Calculated results with some random noise added

Q: What does approximate HSE06 give for the Mg_Ga–In_Ga complex in beta-Ga₂O₃?
A: The pair binding energy (isolated defects minus complex) for neutral pair from neutral constituents is 0.12 eV.

Q: What does approximate HSE06 give for the Fᵢ–Li_Zn complex in monoclinic InGaZnO₄ (space group P2/m, #10) (ordered alloy) (remark: Li_Zn–F_i(0) can rearrange into a lower defect; Li_Zn–F_i can rearrange into a lower defect)?
A: The E(−/0) - E_VBM is 0.91 eV.

Task: estimate the approximate HSE06 result for the Si_Al–S_N complex in 2H-AlN (remark: at or just beyond a band edge in HSE06).
Answer: E(2−/0) - E_VBM 6.11 eV

Q: What does approximate HSE06 give for S migration by the vacancy mechanism in GeO2 (space group P42/mnm) (rutile, on O's site, paired with a vacancy of O, charge 0)?
A: The migration barrier for 3D diffusion is 3.76 eV.

Task: estimate the approximate HSE06 result for the Hᵢ–Nb_Hf complex in monoclinic HfO₂ (space group P2₁/c, #14).
Answer: E(−/0) - E_VBM 4.71 eV

Q: What does approximate HSE06 give for the S_C–Be_C complex in cubic diamond (C)?
A: The pair binding energy (isolated defects minus complex) for Be_C²⁻ + S_C²⁺ -> (Be_C–S_C)⁰ is 6.09 eV.

Task: estimate the approximate HSE06 result for Au hopping between interstitial positions in cubic GaP (space group F-43m, #216) (zinc-blende, singly positive).
Answer: migration barrier for 3D diffusion 0.3 eV

Task: estimate the approximate HSE06 result for the Cᵢ–Te_Si complex in Si-I (remark: the host may rearrange around Te_Si–C_i(0)).
Answer: pair binding energy (isolated defects minus complex) for neutral pair from neutral constituents 2.07 eV

Task: estimate the approximate HSE06 result for the Hᵢ–C_Si complex in α-quartz SiO₂.
Answer: pair binding energy (isolated defects minus complex) for C_Si⁰ + Hᵢ⁻ -> (C_Si–Hᵢ)⁻ 1.11 eV

Q: What does approximate HSE06 give for Si hopping between interstitial positions in monoclinic Al₂O₃ (space group C2/m, #12) (θ-phase, net charge 0)?
A: The ΔEm ([0 1 0] direction) is 0.73 eV.

Task: estimate the approximate HSE06 result for the Sb_Sn–Ga_Sn complex in tetragonal rutile SnO₂.
Answer: pair binding energy (isolated defects minus complex) for Ga_Sn⁺ + Sb_Sn⁺ -> (Ga_Sn–Sb_Sn)²⁺ -0.68 eV

Q: What does approximate HSE06 give for the S_C–Ga_Si complex in 4H-SiC (space group P6₃mc, #186)?
A: The pair binding energy (isolated defects minus complex) for Fermi energy at the valence band edge is 0.78 eV.

Task: estimate the approximate HSE06 result for the Fᵢ–Hf_In complex in bixbyite In₂O₃ (remark: Hf_In–F_i can rearrange into a lower defect; F_i can rearrange into a lower defect).
Answer: pair binding energy (isolated defects minus complex) for Fermi energy at mid-gap 0.7 eV

Task: estimate the approximate HSE06 result for Sc on Ga's site next to Sc on Ga's site in wurtzite GaN (space group P63mc).
Answer: pair binding energy (isolated defects minus complex) for Sc_Ga⁰ + Sc_Ga⁰ -> (Sc_Ga–Sc_Ga)⁰ 0.23 eV

Q: What does approximate HSE06 give for a vacancy of As next to a vacancy of B in cubic BAs (space group F-43m) (remark: v_As–v_B(-2) can rearrange into a lower defect; v_As–v_B can rearrange into a lower defect; v_As(-1) can rearrange into a lower defect)?
A: The pair binding energy (isolated defects minus complex) for V_As⁻ + V_B⁻ -> (V_As–V_B)²⁻ is 2.3 eV.

Task: estimate the approximate HSE06 result for the V_O–V_O complex in monoclinic ZrO₂ (space group P2₁/c, #14).
Answer: pair binding energy (isolated defects minus complex) for V_O⁰ + V_O⁰ -> (V_O–V_O)⁰ 0 eV